formula	space group	theory	r²SCAN orientation-averaged coefficient of linear thermal expansion at room temperature [ppm/°C]
Cs3KLi2ScFeF12	P-1	ML-r²SCAN, quasi-harmonic to first order	31.7
FeTa3P3	P-6m2	ML-r²SCAN, quasi-harmonic to first order	7.0